Surrogate-model predictions

ferroelectric orthorhombic HfO2, C substituting for O as a nearest neighbour of Ag on the Hf sublattice by ML-HSE06 (remark: shallow levels aren't counted) => thermodynamic +1/-1 level above the valence band 3.67 eV
β-Si3N4, nearest-neighbour configuration of the Zr-on-Si substitution and S occupying one N site by estimated HSE06 (remark: shallow levels aren't counted) => ε(-1/-2) referenced to the valence band edge 5.25 eV